Approximate values from a learned model for real and hypothetical materials:

| Compound | Theory | Unrelaxed work of separation [J/m²] |
|---|---|---|
| graphite/GeSe monolayer contact | ML-r2SCAN+rVV10 | 0.4 |
| NbS2/h-BN monolayer contact | ML-r2SCAN+rVV10 | 0.3 |
| monolayer GaSe on AuAl2(111) | ML-r2SCAN+rVV10 | 0.3 |
| Ta2Se/ZrSe2 monolayer contact | ML-r2SCAN+rVV10 | 0.4 |